Formula & Symmetry & Case & Theory & Result \\
\hline
Sc$_5$Ni$_2$Pt(101) slab & I4/mcm, #140 & - & ML-RPBE & energy of hydrogen adsorption with the revised Perdew–Burke–Ernzerhof (RPBE) functional -0.86 eV \\
CeRh2GeY & I4mm & (001) surface & ML-RPBE & energy of oxygen adsorption with the revised Perdew–Burke–Ernzerhof (RPBE) functional -2.06 eV \\
Al$_4$B$_2$Mo$_3$O$_{18}$(100) slab & I$\bar{4}$, #82 & - & an ML model of the study of adsorption in HSE06+D4 (starting from r²SCAN's structures) & adsorption energy E$_{ads}$ of OH calculated using HSE06 with the D4 dispersion correction 1.34 eV \\
PdCu$_{47}$Si$_6$(001) slab & P1, #1 & - & ML-r2SCAN & r²SCAN ΔE$_{ads}$(H) -0.01 eV \\
W$_2$AlCa$_3$(001) slab & P4mm, #99 & - & ML-RPBE & energy of chlorine adsorption with the revised Perdew–Burke–Ernzerhof (RPBE) functional -2.60 eV \\
MnBi$_2$(001) slab & I4/mcm, #140 & - & ML-RPBE & energy of hydrogen adsorption with the revised Perdew–Burke–Ernzerhof (RPBE) functional 0.37 eV \\
BaPd$_6$Hg(201) slab & P4/mmm, #123 & - & ML-RPBE & RPBE E$_{ad}$(COOH) -0.93 eV \\
Sc$_5$AsSe$_5$(001) slab & Amm2, #38 & - & ML-RPBE & energy of nitrogen adsorption with the revised Perdew–Burke–Ernzerhof (RPBE) functional 0.45 eV \\
Ti$_2$WC$_3$(20$\bar{1}$) slab & C2/m, #12 & - & ML-RPBE & energy of sulfur adsorption with the revised Perdew–Burke–Ernzerhof (RPBE) functional -0.74 eV \\
Ra$_3$NiO$_4$(0001) slab & R$\bar{3}$, #148 & - & ML-RPBE & energy of oxygen adsorption with the revised Perdew–Burke–Ernzerhof (RPBE) functional 1.19 eV \\
Re6Co16Ge7 & Fm-3m & (211) surface & ML-RPBE & energy of nitrogen adsorption with the revised Perdew–Burke–Ernzerhof (RPBE) functional -1.14 eV \\
Mo$_3$RuN$_3$(130) slab & Cmcm, #63 & - & ML-RPBE & energy of oxygen adsorption with the revised Perdew–Burke–Ernzerhof (RPBE) functional -0.84 eV \\